Ac4Al3InTe4O24 (space group P-31c) / ML-r²SCAN (remark: without LO-TO splitting) / top zone-centre optical mode 775 cm^-1